Estimated by a model fitted to DFT

Compound, Method, Remark, Result
Y(0001) coating on anti-CdI2-structured Nb2C(01−11), ML-r2SCAN+rVV10, "this method has passed no lab check, and failed one on pairs that react", ideal work of separation (W_sep) 2.97 J/m^2
cubic PrB6(111)/trigonal CaMg2As2(0001), ML-r2SCAN+rVV10, this method failed a lab check: work of separation, separation work 0.77 J/m^2
tetragonal MnPd(101)/hexagonal Mg(0001), ML-r2SCAN+rVV10, -, separation work 2.47 J/m^2
Pm-3n Nb3Ge(100) on Cmcm Nb2B3(010), ML-r2SCAN+rVV10, -, separation work 4.3 J/m^2
Fm-3m PbSe(100) on Pnnm RuAs2(101), ML-r2SCAN+rVV10, -, separation work 1.17 J/m^2
cubic PbSe(100)/cubic CuBr(110), ML-r2SCAN+rVV10, -, separation work 0.26 J/m^2
orthorhombic AuSn4(010)/L12 ScRh3(110), ML-r2SCAN+rVV10, -, separation work 3.45 J/m^2
cubic RuS2(100)/cubic AlAs(110), ML-r2SCAN+rVV10, -, separation work 1.17 J/m^2
Im-3m V(100) on I4/mcm Ta2B(101), ML-r2SCAN+rVV10, -, separation work 5.26 J/m^2
P4/mmm MnPd(101) on P-3m1 La2O2Se(0001), ML-r2SCAN+rVV10, this method failed a lab check: work of separation, separation work 1.31 J/m^2
Pm-3m TiRu(111) on Pmmn Cu3Sn(021), ML-r2SCAN+rVV10, -, separation work 3.72 J/m^2
L12 CuAu3(100)/cubic AlP(110), ML-r2SCAN+rVV10, this method failed a lab check: work of separation, separation work 1.81 J/m^2
orthorhombic YGe(001)/cubic RuAl(111), ML-r2SCAN+rVV10, -, separation work 3.99 J/m^2
rock-salt CdO(100)/eulytite-type Bi4Ge3O12(100), ML-r2SCAN+rVV10, -, separation work 0.52 J/m^2
trigonal MgCl2(0001)/orthorhombic Sc2S3(001), ML-r2SCAN+rVV10, -, separation work 0.24 J/m^2
Pm-3m ScAl3(100) on P-6m2 WC(11-20), ML-r2SCAN+rVV10, -, separation work 3.53 J/m^2
B2 TbMg(100)/fcc Au(100), ML-r2SCAN+rVV10, -, separation work 3.36 J/m^2
Fm-3m Pt(110) on Fd-3m Ge(110), ML-r2SCAN+rVV10, this method failed a lab check: work of separation, separation work 4.07 J/m^2
P6/mmm ScB2(10-11) on C2/m BaBiO3(111), ML-r2SCAN+rVV10, this method failed a lab check: work of separation, separation work 4.18 J/m^2
fcc Al(100)/oP10-CrB4(101), ML-r2SCAN+rVV10, -, separation work 2.65 J/m^2
α2-Ti3Al(0001)/trigonal TiTe2(0001), ML-r2SCAN+rVV10, -, separation work 1.72 J/m^2
L12 VRh3(111)/palmierite-type Ba3P2O8(0001), ML-r2SCAN+rVV10, this method failed a lab check: work of separation, separation work 0.86 J/m^2
hexagonal NbB2(10-11)/cubic VH2(111), ML-r2SCAN+rVV10, -, separation work 2.54 J/m^2
tetragonal FePt(001)/monoclinic XeF4(10-2), ML-r2SCAN+rVV10, this method failed a lab check: work of separation, separation work 5.09 J/m^2